AlY3Se6 (space group Cmc2_1) by ML-r²SCAN => electron effective mass 0.8 mₑ
ThGe2N4 (space group Fddd) by ML-r²SCAN => predicted electronic band gap 2.8 eV
Ag2PdIrBa6 (space group R3), (3-1-21) surface by an ML model of the study of adsorption in HSE06+D4 (starting from r²SCAN's structures) => H* adsorption energy ΔE_ads (hybrid DFT, HSE06+D4) -0.7 eV
W36Sb19 (space group R3m) by ML-r²SCAN => modulus of elasticity in shear 65 GPa
single-layer ZrNCl in contact with Cu3Au(111) by ML-r²SCAN+rVV10 => work per unit area to rigidly separate the interface 0.3 J m-2
GaAu3BaS4 (space group Pnna), (113) surface by ML-r²SCAN => surface energy per unit area 0.4 J m-2
non-crystalline HfLuZrTaOx (Hf:Lu:Zr:Ta = 67:14:11:8) by ML-r²SCAN with HSE06's shift (remark: a learned potential made the glass; this method failed a lab check) => predicted Tauc bandgap Eg 5.2 eV
SbB3O6 (space group C2), Sb migration by the vacancy mechanism, charge: 3, path: the easiest by ML-HSE06 on a learned potential's paths => migration barrier 1.9 eV
Pt4Fe12Ga3Zn (space group P4/nmm) by ML-GGA-PBEsol => electrical resistivity at 300 K 18 micro-ohm cm
Cr (space group Im-3m), dilute Pd solute by ML-r²SCAN => heat of solution ΔH_sol from the pure element 0.5 eV
Al0.9Ba0.1O1.05N0.26 gate dielectric on single-layer WS2 by ML-r²SCAN with hybrid band edges (remark: a learned potential made the glass; this method failed a lab check) => conduction-band offset ΔEc (Al0.9Ba0.1O1.05N0.26 relative to WS2) 2.2 eV
R-3m NaInS2(10-14) on Fm-3m Na2Se(111) by ML-r²SCAN+rVV10 with HSE06 band edges => Ev(NaInS2) - Ev(Na2Se) -0.7 eV
WTi on amorphous Al2O3 by ML-r²SCAN (remark: a learned potential made the glass; this method failed a lab check) => gate electrode EWF 3.8 eV
Nb(110) on ZnAl2O4(001) (spinel structure) by ML-r²SCAN+rVV10 with HSE06 band edges => electron injection barrier 1.9 eV
Zn2CaSb2 (space group P-3m1), Nb(Sb) center by ML-r²SCAN+rVV10 with HSE06 band edges (remark: further charges may be stable) => acceptor ionization energy (−1/0) 0.1 eV
TaTe3C4O16 (space group C2) by ML-r²SCAN => incompressibility 31 GPa
Mo12LuGd7O48 (space group Cm), neutral V(O) center, O-rich conditions by ML-r²SCAN => E_form 4.6 eV
LaNi3 contact on AlP(001) by ML-r²SCAN => interfacial energy σ -0.6 J m-2
Rb2Al4CrBr17 (space group P2) by ML-r²SCAN+rVV10 => electron effective mass 26 mₑ
La2O2Te(101)/cubic ZrO2(111) interface by ML-r²SCAN+rVV10 (remark: this method failed a lab check) => work of separation (WoS) 0.5 J m-2
single-layer phosphorene in contact with Re(0001) by ML-r²SCAN+rVV10 with HSE06 band edges (remark: this method failed a lab check) => electron injection barrier 0.5 eV
BiSb2S5 (space group C2), (101) surface by ML-r²SCAN+rVV10 => surface energy per unit area 0.3 J m-2
monolayer WSe2 on Ru(10-10) by ML-r²SCAN+rVV10 with HSE06 band edges (remark: this method failed a lab check) => electron injection barrier 0.9 eV
zirconium trisulfide (ZrS3) (space group P2_1/m), As(S) center by ML-HSE (remark: further charges may be stable) => acceptor ionization energy (−1/0) 1.3 eV
V3NbO10 (space group I4/mmm) by ML-r²SCAN => static dielectric constant κ 98
C8H18N4O5 (space group P2_12_12_1), Sn(O) center by ML-r²SCAN with HSE06 band edges (remark: further charges may be stable) => trap level Et − Ev (0/+1) 2.2 eV
non-crystalline (Zr0.63Hf0.37)O2 by ML-r²SCAN with HSE06's shift (remark: a learned potential made the glass; this method failed a lab check) => predicted Tauc bandgap Eg 5.1 eV
Li2WS4 (space group P-1) by ML-r²SCAN+rVV10 => ΔEf -1.0 eV/atom
In2PdZr (space group P4/mnc) by ML-r²SCAN (remark: without LO-TO splitting) => highest Γ-point phonon frequency 192 1/cm
BiAu3Sr2 (space group Fmmm), (101) surface by ML-r²SCAN+rVV10 => surface energy per unit area 0.7 J m-2
SrYAgSe2S (space group Cmcm), neutral Y vacancy, Y-rich by ML-r²SCAN => E_form 8.0 eV
P63/mmc V2AlC(0001) on P-3m1 SrZn2As2(0001) by ML-r²SCAN+rVV10 with HSE06 band edges (remark: this method failed a lab check) => electron injection barrier 0.3 eV